Surrogate-model predictions

formula	theory	remark	work of separation [J/m²]
P63mc AlN(10-10) on Pnma ScAlO3(110)	estimated r2SCAN+rVV10	-	2.79
Ta3Al2C(100) grown on Nb5Si3(100)	estimated r2SCAN+rVV10	-	4.26
Pb(111) grown on FeAl3Si2(001)	estimated r2SCAN+rVV10	-	1.69
I4/mmm TiGa3(101) on Fd-3m LaNi2(110)	estimated r2SCAN+rVV10	-	3.03
Ti8C5(01-12) grown on CaSe(100)	estimated r2SCAN+rVV10	this method failed a lab check: work of separation	0.97
ThSe2(101) grown on AgInSe2(110)	estimated r2SCAN+rVV10	-	0.55
Pnma PtSi(011) on I-42d CuGaSe2(103)	estimated r2SCAN+rVV10	this method failed a lab check: work of separation	1.31
Th(111) grown on Ba2ZnN2(001)	estimated r2SCAN+rVV10	this method failed a lab check: work of separation	1.46
K2S3(100) grown on MgWO4(110)	estimated r2SCAN+rVV10	-	0.56
V(110)/LiAlO2(100) stack	estimated r2SCAN+rVV10	this method failed a lab check: a work of adhesion's change between two substrates	0.87
Zr3O(11-23) grown on Cu2CdSiTe4(001)	estimated r2SCAN+rVV10	this method failed a lab check: work of separation	2.24
TaB2(10-11) grown on Sc3InN(100)	estimated r2SCAN+rVV10	-	3.14
P4/mmm TiAl(001) on P63/mmc Cd(10-10)	estimated r2SCAN+rVV10	-	3.05
P-43m Cu3VSe4(110) on Fm-3m PbTe(110)	estimated r2SCAN+rVV10	-	0.72
LuRh2(110) grown on Bi4Si3O12(110)	estimated r2SCAN+rVV10	this method failed a lab check: work of separation	2.16
Ag(111) grown on MgPSe3(0001)	estimated r2SCAN+rVV10	this method failed a lab check: work of separation	0.58